Within ML-HSE, KMnF5 in #2 is found to have a high-frequency relative permittivity of 2.28.
amorphous Al2O3 with a Mo3Co overlayer was studied in ML-r²SCAN (remark: a learned potential made the glass; this method failed a lab check), where its effective work function equals 4.04 eV.